Estimates, from a fitted model

Each compound, then its ML-estimated volume per atom [Å³]
NdSr3Fe2Se9: 25.7
CuKP3O9: 13.47
NiFeCCl4O: 22.1
SnBr4O12: 15.64
Ca3PO5F2 (Pnma): 12.77
RbH3C6N2O6: 11.79
CsNa3Gd2Te5 (Cmcm): 35.1
Tb0.99Dy0.01: 32.2